{"compound": "SnAl4As2Se", "space_group": "No. 121", "method": "ML-DFT-r2SCAN", "shear modulus [GPa]": 36}